Estimated by a model fitted to DFT

Task: estimate the ML-HSE06 result for the 1NN complex of the Si_Y substitutional defect with Mg at a site normally held by Y in cubic Y2O3 (remark: shallow levels aren't counted).
Answer: transition level below conduction band (+2/+1) 4.74 eV

Q: What does surrogate HSE06 give for the 1NN complex of an empty Al lattice site with a single Sn atom replacing Al in alpha-Al2O3 (R-3c) (remark: shallow levels aren't counted)?
A: The transition level above valence band (+2/+1) is 0.56 eV.

Task: estimate the ML-estimated HSE06 result for As on C's site next to interstitial F in 4H-SiC (remark: shallow levels aren't counted).
Answer: transition level above valence band (+2/0) 0.44 eV

Q: What does ML-HSE06 give for a complex of a Hf atom at an interstitial site and an extra, interstitial N atom in Hf0.5Zr0.5O2 in hafnia's polar orthorhombic form, with Hf and Zr in alternate (001) planes (remark: shallow levels aren't counted)?
A: The transition level for -1/-2 relative to the VBM is 5.22 eV.

Task: estimate the ML-estimated HSE06 result for the B_Si-O_i pair in alpha-quartz SiO2 (P3221) (remark: shallow levels aren't counted).
Answer: energy of the +1/0 transition above the valence band top 1.23 eV

Q: What does ML-r2SCAN give for substitutional H on the Ta sublattice diffusing with a Ta vacancy in Ta (bcc)?
A: The migration barrier is 0.81 eV.

Task: estimate the ML-estimated HSE06 result for a Cu_i interstitial beside an extra, interstitial Cu atom in hexagonal GaN (remark: shallow levels aren't counted).
Answer: +3/+2 ionization level above the VBM 0.09 eV

Q: What does estimated r2SCAN give for iron migration by the interstitial mechanism in ZnO (P63mc) (wurtzite, charge +3)?
A: The migration barrier is 0.92 eV.